CdAg<sub>2</sub>GeTe<sub>2</sub>Se<sub>2</sub> in C2, point defect Sb<sub>Ge</sub>, in the growth limit that most favours this defect | ML-r2SCAN+rVV10 with HSE06 band edges (remark: further charges may be stable) | defect formation energy with E<sub>F</sub> halfway between the VBM and CBM 0.87 eV
non-crystalline Si<sub>0.3</sub>Sb<sub>0.2</sub>Se<sub>0.22</sub>S<sub>0.28</sub> | an ML model of a learned potential | density ρ 3.11 g cm⁻³
Pd<sub>6</sub>MoMg in P4/mmm | ML-r²SCAN | ω<sub>p</sub> 2.71 eV
CuAlCl4 in P-42c | ML-r2SCAN+rVV10 (remark: without LO-TO splitting) | highest phonon wavenumber at q = 0 (without LO–TO splitting) 510 cm-1
cubic Sc<sub>4</sub>C<sub>3</sub>(100)/hexagonal Ba<sub>4</sub>Ta<sub>2</sub>O<sub>9</sub>(0001), fit 2 | ML-r2SCAN+rVV10 with HSE06 band edges | VBO (Sc<sub>4</sub>C<sub>3</sub> − Ba<sub>4</sub>Ta<sub>2</sub>O<sub>9</sub>) 4.61 eV
I in Rh at 800 K | ML-r²SCAN | grain-boundary segregation free energy ΔG<sub>seg</sub> -1.29 eV
InGaP (75% In)/Al<sub>0.5625</sub>Ga<sub>0.4375</sub>As<sub>0.5</sub>Sb<sub>0.5</sub> interface, coherently strained to (001)-oriented InP | ML-HSE06+SOC (remark: this method failed a lab check) | VBO (In<sub>0.75</sub>Ga<sub>0.25</sub>P − Al<sub>0.5625</sub>Ga<sub>0.4375</sub>As<sub>0.5</sub>Sb<sub>0.5</sub>) -0.50 eV
β-AlIn<sub>0.5</sub>Ga<sub>0.5</sub>O<sub>3</sub>/β-(Al<sub>0.25</sub>Ga<sub>0.75</sub>)<sub>2</sub>O<sub>3</sub> interface, coherently strained to (−201)-oriented β-Al<sub>0.25</sub>Ga<sub>1.75</sub>O<sub>3</sub> | an ML model of a dielectric-dependent hybrid+SOC (remark: this method failed a lab check) | CBO (β-Al<sub>0.5</sub>Ga<sub>1.5</sub>O<sub>3</sub> − β-AlIn<sub>0.5</sub>Ga<sub>0.5</sub>O<sub>3</sub>) 0.09 eV
TaIr<sub>3</sub>/SiGe(001) | ML-r²SCAN | γ<sub>int</sub> 0.55 J/m^2
non-crystalline Zn<sub>0.45</sub>Sn<sub>0.31</sub>In<sub>0.24</sub>O<sub>1.43</sub> | ML-r2SCAN+rVV10 (remark: a learned potential made the glass) | energy of formation from the elements -1.69 eV per atom
AgBTe<sub>2</sub>(10-14) surface in R-3m | ML-r2SCAN+rVV10 | electron work function 4.81 eV
ZnPdMnCu<sub>2</sub> in Imm2 | ML-r²SCAN | formation energy -0.21 eV per atom
non-crystalline Te<sub>0.77</sub>Sn<sub>0.23</sub>O<sub>2</sub> | ML-r²SCAN (remark: a learned potential made the glass) | static relative permittivity 18.9
Nb<sub>4</sub>Sr<sub>3</sub>KO<sub>12</sub>(211) surface in Im-3 | ML-r²SCAN | surface energy 1.41 J/m^2
PtAc<sub>2</sub>BaO<sub>5</sub> in P4/mbm, point defect Ba<sub>Ac</sub> | ML-HSE06 (remark: further charges may be stable) | charge-state transition level (-/0) referenced to the VBM 0.43 eV
InGaSb (18.75% In)/In<sub>0.25</sub>Al<sub>0.75</sub>As<sub>0.375</sub>Sb<sub>0.625</sub> interface, coherently strained to (110)-oriented InAs | ML-HSE06+SOC (remark: this method failed a lab check) | VBO (In<sub>0.1875</sub>Ga<sub>0.8125</sub>Sb − In<sub>0.25</sub>Al<sub>0.75</sub>As<sub>0.375</sub>Sb<sub>0.625</sub>) 0.61 eV